## La₂MgNiO₆ in R-3, No. 148, (0001) surface, from the bulk band edges
ML-HSE06 results
IP: 5.83 eV

## Cu₂ZnSiSeS₃ in Pc, No. 7
ML-r²SCAN results
r2SCAN electronic dielectric constant: 6.97

## a-Si₃₆.₃₅Al₁.₁₅Ge₀.₇₇O₃₃.₃₄N₂₈.₄
ML-r2SCAN+rVV10 results
remark: a learned potential made the glass
mass density (ρ): 2.74 g cm⁻³

## NaCaScBr6 in P-31c
ML-r2SCAN+rVV10 results
estimated energy gap: 3.49 eV

## aluminum-tantalum-nickel metallic glass (62 at.% Al, 26 at.% Ta and 12 at.% Ni)
ML-r²SCAN results
remark: a learned potential made the glass; the modulus is about 15% above a fully relaxed glass's
Young's modulus (Y): 146 GPa

## K₄Ba₃Bi(CO₃)₄SeF₃ in P-6m2, No. 187, (11-21) surface
ML-r2SCAN+rVV10 results
surface energy γ: 0.54 J/m^2

## Ba₂Mg₅Ga₂O₈F₄ in P-1, No. 2, (01-1) surface
ML-r²SCAN results
surface energy γ: 0.92 J/m^2

## BiAs₃O₆ in P4₃32, No. 212
ML-r²SCAN results
effective mass of holes: 4.8 m_e

## Al₃Rh/a-ZrO₂
ML-r²SCAN results
remark: a learned potential made the glass
unrelaxed interfacial separation energy per unit area: 2.08 J/m^2

## a-Ti-Ca-O (cation ratio Ti:Ca = 54:46)
ML-r2SCAN+rVV10 results
remark: a learned potential made the glass
Young's modulus (Y): 92 GPa

## Mg₅V₄Cr₁₀P₆O₄₀ in P-1, No. 2
ML-r2SCAN+U results
conduction-band effective mass: 17.0 m_e

## Mg₁₃Ni₂SnIr in P31c, No. 159, (0001) surface
ML-RPBE results
CH₃ adsorption energy (RPBE): 0.61 eV

## Bi₂GeO₅ in C2/c, No. 15, (010) surface, from the bulk band edges
ML-HSE06 results
IP: 6.74 eV

## Ba₂Ir₂Al in Immm, No. 71
ML-r²SCAN results
plasma energy: 3.60 eV

## Al2SeS2 in I41md
ML-HSE06 results
ion-clamped dielectric constant: 4.32

## Ti₂AlC/Si(110) interface, with interfacial Sn
ML-r²SCAN results
interface energy per unit area: -0.05 J/m^2

## K(110) on ZnF2(110) (rutile structure)
ML-r2SCAN+rVV10 results
remark: this method failed a lab check
reversible work per unit area to separate the interface into two free surfaces: 0.97 J/m^2

## K(110)/MgGa₂O₄(001) (spinel structure) interface
ML-r2SCAN+rVV10 with HSE06 band edges results
ΦBn: 0.22 eV

## BiSb7Te12 in C2/m, Pd on Te's site
ML-HSE06 results
remark: further charges may be stable
charge-state transition level (-1/0) referenced to the VBM: 0.11 eV

## Sr6Pt5In in Cmmm
ML-r²SCAN results
formation enthalpy: -0.73 eV per atom

## Os₃Nb/a-HfO₂
ML-r²SCAN results
remark: a learned potential made the glass; this method failed a lab check
EWF: 4.16 eV

## Cs₂Ag in P6₃/mmc, No. 194, (10-11) surface
ML-r2SCAN+rVV10 results
surface energy γ: 0.10 J/m^2

## Heusler ScAu₂Al, (110) surface
ML-r²SCAN results
work function φ: 4.06 eV

## U₂Tl₆CoO₁₀ in Cm, No. 8
ML-r2SCAN+U results
shear modulus of elasticity: 17.3 GPa